{"formula": "LiHgZnBeAlTe5", "sg": "C2", "case": "(101) surface", "xc": "ML-r2SCAN+rVV10", "valence band maximum below the vacuum level [eV]": 5.50}
{"formula": "TlBa2NbO6", "sg": "R-3", "case": "(2-1-13) surface", "xc": "ML-r²SCAN", "valence band maximum below the vacuum level [eV]": 5.84}
{"formula": "K2PbF6", "sg": "P-3m1", "case": "(0001) surface", "xc": "ML-r²SCAN", "valence band maximum below the vacuum level [eV]": 8.86}
{"formula": "K2BaSiTe4", "sg": "P-421c", "case": "(100) surface", "xc": "ML-r2SCAN+rVV10", "valence band maximum below the vacuum level [eV]": 5.18}
{"formula": "MgGeSb2", "sg": "I-42d", "case": "(110) surface", "xc": "ML-GGA-PBEsol", "valence band maximum below the vacuum level [eV]": 4.88}
{"formula": "ordered MgSe0.2S0.8", "sg": "C2/m", "case": "(001) surface", "xc": "ML-r²SCAN", "valence band maximum below the vacuum level [eV]": 6.00}
{"formula": "AgMgInTe3", "sg": "C222", "case": "(001) surface", "xc": "ML-r2SCAN+rVV10", "valence band maximum below the vacuum level [eV]": 5.59}
{"formula": "ZnCrI3", "sg": "P-1", "case": "(110) surface", "xc": "ML-r²SCAN", "valence band maximum below the vacuum level [eV]": 5.32}
{"formula": "KBTe2", "sg": "I-42d", "case": "(110) surface", "xc": "ML-r2SCAN+rVV10", "valence band maximum below the vacuum level [eV]": 4.34}
{"formula": "KYW2O8", "sg": "I422", "case": "(001) surface", "xc": "ML-r²SCAN", "valence band maximum below the vacuum level [eV]": 6.64}
{"formula": "Zn5B4As4Te5", "sg": "P-1", "case": "(2-10) surface", "xc": "ML-r2SCAN+rVV10", "valence band maximum below the vacuum level [eV]": 5.17}
{"formula": "C14H26NiO6", "sg": "P-1", "case": "(01-1) surface", "xc": "ML-r2SCAN+D4", "valence band maximum below the vacuum level [eV]": 4.04}
{"formula": "BiHfMnO5", "sg": "P2_1/c", "case": "(102) surface", "xc": "ML-r²SCAN", "valence band maximum below the vacuum level [eV]": 5.05}
{"formula": "Ga2Al2Sb3P", "sg": "C2", "case": "(201) surface", "xc": "ML-r²SCAN", "valence band maximum below the vacuum level [eV]": 5.05}
{"formula": "Y10Se6O9", "sg": "P2_1/m", "case": "(101) surface", "xc": "ML-r2SCAN+rVV10", "valence band maximum below the vacuum level [eV]": 4.98}
{"formula": "Mg4Sb2Se9", "sg": "P-3c1", "case": "(0001) surface", "xc": "ML-r²SCAN", "valence band maximum below the vacuum level [eV]": 6.15}
{"formula": "Cs2SiAs2", "sg": "Ibam", "case": "(110) surface", "xc": "ML-r²SCAN", "valence band maximum below the vacuum level [eV]": 1.82}
{"formula": "KCaBiF6", "sg": "Cmcm", "case": "(023) surface", "xc": "ML-r2SCAN+rVV10", "valence band maximum below the vacuum level [eV]": 7.13}
{"formula": "YCuSnS3", "sg": "Cmcm", "case": "(010) surface", "xc": "ML-r²SCAN", "valence band maximum below the vacuum level [eV]": 4.78}
{"formula": "MgInAlSe4", "sg": "I-4", "case": "(100) surface", "xc": "ML-r²SCAN", "valence band maximum below the vacuum level [eV]": 6.25}
{"formula": "SbB3Se6", "sg": "P-1", "case": "(21-4) surface", "xc": "ML-r2SCAN+rVV10", "valence band maximum below the vacuum level [eV]": 5.82}
{"formula": "SrCrO4", "sg": "Cm", "case": "(001) surface", "xc": "ML-r2SCAN+rVV10", "valence band maximum below the vacuum level [eV]": 7.37}
{"formula": "BaPbSeIF", "sg": "P4/nmm", "case": "(110) surface", "xc": "ML-r²SCAN", "valence band maximum below the vacuum level [eV]": 4.89}
{"formula": "Ba3La2Sb4", "sg": "R3", "case": "(11-20) surface", "xc": "ML-r²SCAN", "valence band maximum below the vacuum level [eV]": 3.40}
{"formula": "Li4ZnP2", "sg": "R-3m", "case": "(01-18) surface", "xc": "ML-r2SCAN+U", "valence band maximum below the vacuum level [eV]": 3.95}
{"formula": "SnGa2O4", "sg": "R-3", "case": "(01-12) surface", "xc": "ML-r2SCAN+U", "valence band maximum below the vacuum level [eV]": 6.02}
{"formula": "BaLa7Mg23P23", "sg": "Pbam", "case": "(011) surface", "xc": "ML-r²SCAN", "valence band maximum below the vacuum level [eV]": 4.06}
{"formula": "Ba2Nb2O7", "sg": "C2/m", "case": "(40-3) surface", "xc": "ML-r²SCAN", "valence band maximum below the vacuum level [eV]": 6.23}
{"formula": "langasite-type Ba3Zn3(TeO6)(PO4)2", "case": "(10-10) surface", "xc": "ML-r2SCAN+rVV10", "valence band maximum below the vacuum level [eV]": 5.49}
{"formula": "Na2PaNpN4", "sg": "P2/m", "case": "(110) surface", "xc": "ML-r²SCAN", "valence band maximum below the vacuum level [eV]": 2.79}
{"formula": "K2NaRhH6", "sg": "P-3m1", "case": "(01-11) surface", "xc": "ML-r²SCAN", "valence band maximum below the vacuum level [eV]": 3.98}
{"formula": "Cd2SiTe4", "sg": "I-42m", "case": "(101) surface", "xc": "ML-r²SCAN", "valence band maximum below the vacuum level [eV]": 5.57}